Machine-learning estimates, not calculations

| Formula | Space group | System | Method | Remark | Result |
|---|---|---|---|---|---|
| HfSiO4 | I41/amd | Cl on O's site next to Nb on Si's site | estimated HSE06 hybrid DFT | - | binding energy (positive if they attract) (Fermi level at the valence band's top) -0.18 eV |
| CoSi2 | Fm-3m | Mo migration by the vacancy mechanism, fluorite-type, on Si's site, paired with a vacancy of Si | surrogate r2SCAN meta-GGA | - | migration barrier 2.07 eV |
| zinc-blende InP | F-43m, #216 | Se_P-Sr_In complex | ML-HSE06 hybrid DFT | - | binding energy (positive if they attract) (Fermi level at mid-gap) 0.54 eV |
| Si | Fd-3m | Zr migration by the interstitial mechanism, diamond-cubic, charge +1 | estimated r2SCAN meta-GGA | - | migration barrier 2.36 eV |
| MgO | Fm-3m | Al on Mg's site next to C on Mg's site | estimated HSE06 hybrid DFT | shallow levels aren't counted | transition level above valence band (0/-1) 5.15 eV |
| sapphire (Al2O3) | - | La_Al-Te_O complex | ML-predicted HSE06 hybrid DFT | - | binding energy (positive if they attract) (between neutral defects) 0.57 eV |
| bixbyite In2O3 | Ia-3, #206 | Ca_In-Fe_In complex | surrogate HSE06 hybrid DFT | - | binding energy (positive if they attract) (Ca_In(-1) + Fe_In(0) → Ca_In–Fe_In(-1)) 0.11 eV |
| diamond-cubic C | - | Bi hopping between interstitial positions, q=-1 | ML-r2SCAN meta-GGA | - | migration barrier 5.54 eV |
| zinc-blende GaSb | F-43m | Si on Sb's site next to Sr on Ga's site | ML-HSE06 hybrid DFT | - | binding energy (positive if they attract) (Si_Sb(-1) + Sr_Ga(-1) + h⁺ → Si_Sb–Sr_Ga(-1)) 0.17 eV |
| zinc-blende GaP | F-43m, #216 | Li_Ga-H_i complex | ML-predicted HSE06 hybrid DFT | shallow levels aren't counted | transition level above valence band (0/-1) 0.15 eV |
| monoclinic HfO2 | P2_1/c, #14 | Nb_Hf-Co_i complex | ML-HSE06 hybrid DFT | - | binding energy (positive if they attract) (Nb_Hf(+1) + Co_i(+2) → Nb_Hf–Co_i(+3)) -0.43 eV |
| beta-N4Si3 | - | C_N-Zn_Si complex | surrogate HSE06 hybrid DFT | shallow levels aren't counted | transition level above valence band (+2/+1) 0.71 eV |
| hexagonal La2O3 | P-3m1 | S on O's site next to a vacancy of La | ML-HSE06 hybrid DFT | - | binding energy (positive if they attract) (between neutral defects) 4.33 eV |
| beta-Ga2O3 | C2/m | Al on Ga's site next to Mn on Ga's site | ML-predicted HSE06 hybrid DFT | shallow levels aren't counted | transition level above valence band (+2/+1) 0.54 eV |
| wurtzite GaN | - | Vac_Ga-Co_i complex | surrogate HSE06 hybrid DFT | - | binding energy (positive if they attract) (v_Ga(-1) + Co_i(+1) → v_Ga–Co_i(0)) 4.01 eV |
| monoclinic O2Zr | - | Vac_O-Mn_i complex | estimated HSE06 hybrid DFT | shallow levels aren't counted | transition level above valence band (+2/+1) 3.47 eV |